Formula, Space group, Method, C12 [GPa]
triclinic BaAg2GeTeS3, P1, ML-r2SCAN+rVV10, 29
NaMn2Cr2AgS8, P1, ML-r2SCAN meta-GGA, 37
rhombohedral MnSi(LuO3)2, R-3, ML-r2SCAN+U, 151
orthorhombic HfZn4, Imma, ML-r2SCAN meta-GGA, 81
trigonal Zr4TiNb2Zn9, P3, ML-r2SCAN meta-GGA, 91
rhombohedral NbGa3, R3m, ML-r2SCAN meta-GGA, 87
rhombohedral ZnIn4As4Te, R3m, ML-r2SCAN+rVV10, 41
monoclinic Sc2Hf2Zr3, C2/m, ML-r2SCAN meta-GGA, 52
monoclinic Fe6O7Cl5, Cm, ML-r2SCAN+U, 40
Rh4Nb5Re, P4/mmm, ML-r2SCAN meta-GGA, 155
orthorhombic ZrNb16Ni3Os12, Ima2, ML-r2SCAN meta-GGA, 181
orthorhombic CoPdSn4, Pbam, ML-r2SCAN meta-GGA, 67
monoclinic Mg(IO4)2, P2_1/c, ML-r2SCAN meta-GGA, 22
monoclinic Y2MoCrSi2C, Cm, ML-r2SCAN meta-GGA, 82
orthorhombic CuZnCr4S8, Pca2_1, ML-r2SCAN+U and HSE06, 67
rhombohedral Zn3In3Fe2Cu, R-3m, ML-r2SCAN meta-GGA, 61